Output of a DFT surrogate for possibly hypothetical materials (not first-principles results).

1. monoclinic Rh2SnSr9O18 (space group P2_1/c): ML-r2SCAN meta-GGA compression modulus 104 GPa
2. tetragonal Zn5Au2Ni (space group I4/mmm): ML-r2SCAN meta-GGA compression modulus 134 GPa
3. triclinic CdLi10CsGeSb3S16 (space group P-1): ML-r2SCAN+rVV10 compression modulus 26.9 GPa
4. tetragonal In2Au7Mg3 (space group I4/mmm): ML-r2SCAN meta-GGA compression modulus 98 GPa
5. trigonal ZnMgSrN2 (space group P-3m1): ML-r2SCAN meta-GGA compression modulus 111 GPa
6. monoclinic Tc4Fe2Y3 (space group P2_1/c): ML-DFT (PBEsol) compression modulus 150 GPa
7. AgCa4Ga (space group C2/m): ML-r2SCAN meta-GGA compression modulus 27.2 GPa
8. monoclinic Ir12CuNb2Mg (space group C2): ML-r2SCAN meta-GGA compression modulus 306 GPa
9. tetragonal Ni5Fe15Y2Ca3 (space group P4/m): ML-r2SCAN meta-GGA compression modulus 101 GPa
10. orthorhombic Pb3Mg5Y2 (space group Ibam): ML-r2SCAN meta-GGA compression modulus 48.4 GPa
11. Hf5Co (space group P-1): ML-r2SCAN meta-GGA compression modulus 114 GPa
12. monoclinic Ag10Ga3Tl5Al2Se20 (space group P2_1): ML-r2SCAN meta-GGA compression modulus 45.6 GPa
13. hexagonal Au6Rb4Se3Te2 (space group P-62c): ML-r2SCAN+rVV10 compression modulus 19.7 GPa
14. orthorhombic Hf4NaN5 (space group Immm): ML-r2SCAN meta-GGA compression modulus 226 GPa
15. monoclinic ZnMg3Si4As8 (space group Cm): ML-r2SCAN+rVV10 compression modulus 70 GPa
16. Gd8Al (space group C2/m): ML-r2SCAN+rVV10 compression modulus 40.7 GPa
17. tetragonal Ni2PrSb2 (space group P4/nmm): ML-r2SCAN meta-GGA compression modulus 106 GPa
18. monoclinic Al4Au5Pd (space group Cm): ML-r2SCAN meta-GGA compression modulus 137 GPa
19. orthorhombic Ag6Ta2CF20 (space group Fmm2): ML-r2SCAN+rVV10 compression modulus 38.7 GPa
20. monoclinic InCs6Sb3 (space group P2_1/m): ML-r2SCAN meta-GGA compression modulus 13.4 GPa
21. Pd5PtAg4 (space group P4/mmm): ML-r2SCAN meta-GGA compression modulus 154 GPa
22. CaCuAgCl4 (space group P42/mnm): ML-r2SCAN meta-GGA compression modulus 36.9 GPa
23. rhombohedral Pb3Fe4Ti2ZrMgO14 (space group R-3m): ML-r2SCAN+U compression modulus 138 GPa
24. monoclinic Nb2TiC2 (space group C2/c): ML-r2SCAN+rVV10 compression modulus 211 GPa